Al4BeBa3Si4C9 (space group Cmcm)
functional: ML-DFT-LDA
estimated E_gap: 0.76 eV